Task: estimate the ML model of the study of adsorption in HSE06+D4 (starting from r²SCAN+rVV10's structures) result for a (104) slab of Sr₃BAs₃ in P4/mmm.
Answer: HSE06-D4 Ead of O -0.19 eV

Task: estimate the ML-r2SCAN meta-GGA result for a (0001) slab of ZnAg₅ in R32.
Answer: work function 4.41 eV

Q: What does ML-r2SCAN meta-GGA give for the crystalline Hf₃AlN₄/Al₂O₃ interface, with 4.5 O/nm² at the interface (remark: a learned potential made the glass; this method failed a lab check)?
A: The gate electrode EWF is 3.88 eV.

Task: estimate the ML-r²SCAN+U result for Li4Y3BiF16 in P-4.
Answer: B0 83 GPa

Q: What does ML-r2SCAN meta-GGA give for the crystalline MoPd/HfO₂ interface, with 4.5 O/nm² at the interface (remark: a learned potential made the glass)?
A: The rigid work of separation is 2.60 J/m².

Task: estimate the ML-r2SCAN meta-GGA result for TaGaO₄ in Pnc2.
Answer: κL (avg., isotopically pure, 300 K, r2SCAN-BTE) 6.6 W m⁻¹ K⁻¹

Q: What does ML-r2SCAN meta-GGA give for Ti₅Sc₃BiO₁₆ in C2/m (remark: without LO-TO splitting)?
A: The highest Γ-point phonon frequency is 811 cm^-1.

Task: estimate the ML model of a dielectric-dependent hybrid + spin-orbit coupling result for SrHfO3/BaTiO3 on SrSnO3(001) (remark: this method failed a lab check).
Answer: valence band discontinuity ΔEv (positive if higher in SrHfO₃) -0.84 eV

Task: estimate the ML-r²SCAN with hybrid band edges result for the N₀.₉Al₀.₁O₂.₄–4H-SiC interface (remark: a learned potential made the glass; this method failed a lab check).
Answer: conduction band discontinuity ΔEc (positive if higher in N₀.₉Al₀.₁O₂.₄) 2.05 eV

Task: estimate the ML-r²SCAN+rVV10 result for the PdCoO₂ (01-12)/ZnSiO₃ (100) interface (remark: this method failed a lab check).
Answer: work of separation W_sep 1.12 J/m²

Q: What does ML-r²SCAN and r²SCAN+rVV10 give for Cu₂SrS₂ in I4₁/amd?
A: The ion-clamped dielectric constant is 5.81.

Task: estimate the ML-r²SCAN+rVV10 with HSE06 band edges result for the CrSb (0001)/GaAs (110) contact (remark: this method failed a lab check).
Answer: n-type Schottky barrier 0.86 eV